Estimated by a model fitted to DFT

Task: estimate the ML-predicted HSE06 result for the La_Hf substitutional defect with a single Zr vacancy as its nearest neighbour in HfZrO4 (space group Pc) (an ordered alloy).
Answer: binding energy (positive if they attract) (La_Hf(-1) + v_Zr(-4) → La_Hf–v_Zr(-5)) -0.12 eV

Q: What does ML-estimated HSE06 give for Sc substituting for Ga paired with a H interstitial in zinc-blende GaAs?
A: The binding energy when E_F lies at the valence band's top is 0.25 eV.

Task: estimate the ML-estimated HSE06 result for Re on In's site next to interstitial Na in bixbyite In2O3.
Answer: binding energy (positive if they attract) (Re_In(+4) + Na_i(+1) → Re_In–Na_i(+5)) -1.33 eV

Q: What does ML-predicted HSE06 give for a nearest-neighbor pair of Zr replacing an Al atom and substitutional Y on the Al sublattice in α-Al2O3?
A: The pair binding energy at total charge +1 is 0.19 eV.

Q: What does surrogate HSE06 give for one Cu atom in an interstitial position and a single F interstitial side by side in α-quartz SiO2?
A: The binding energy associated with Cu_i(+1) + F_i(0) → Cu_i–F_i(+1) is 1.93 eV.

Task: estimate the ML-HSE06 result for As on Ti's site next to P on O's site in rutile TiO2 (space group P42/mnm).
Answer: binding energy (positive if they attract) (As_Ti(-1) + P_O(-1) → As_Ti–P_O(-2)) 0.42 eV

Task: estimate the ML-predicted HSE06 result for a nearest-neighbor pair of a N_Si substitution and substitutional chlorine on the silicon sublattice in 4H-SiC.
Answer: energy gain upon Cl_Si(+1) + N_Si(+1) → Cl_Si–N_Si(+2) 0.89 eV

Q: What does surrogate HSE06 give for Cl on N's site next to Ni on Al's site in wurtzite AlN (space group P63mc)?
A: The energy released by the reaction Cl_N(0) + Ni_Al(-1) → Cl_N–Ni_Al(-1) is 2.51 eV.

Q: What does estimated HSE06 give for the nearest-neighbour pair of Ni at an interstitial site and the Na interstitial in Cu2O (space group Pn-3m)?
A: The pair binding energy for a Fermi level at mid-gap is 0.1 eV.

Q: What does ML-predicted HSE06 give for one Te atom in place of a host As atom adjacent to the Ni_i defect in zinc-blende AlAs (space group F-43m)?
A: The complex binding energy for total charge +1 is 0.09 eV.

Q: What does estimated HSE06 give for Mg substituting for Si in the first coordination shell of the S_N substitutional defect in beta-Si3N4 (space group P63/m)?
A: The Fermi-level-dependent binding energy at the conduction band's bottom is -0.85 eV.

Task: estimate the ML-predicted HSE06 result for a Cu_i interstitial beside substitutional boron on the aluminum sublattice in rhombohedral perovskite LaAlO3.
Answer: binding energy evaluated at the conduction band's bottom 1.09 eV

Q: What does ML-estimated HSE06 give for the 1NN complex of interstitial H with As substituting for O in rutile SnO2?
A: The binding energy (Fermi level at the valence band's top) is -1.38 eV.

Q: What does ML-predicted HSE06 give for the Ca_Be-Ga_Be pair in wurtzite BeO?
A: The binding energy with pair and constituents neutral is 0.25 eV.

Task: estimate the surrogate HSE06 result for Mg in place of one Mo atom paired with a missing Mo atom in 2H-MoS2.
Answer: binding energy evaluated at mid-gap 1.3 eV

Task: estimate the estimated HSE06 result for I substituting for F paired with substitutional K on the Ca sublattice in fluorite CaF2.
Answer: binding energy (positive if they attract) (between neutral defects) 2.46 eV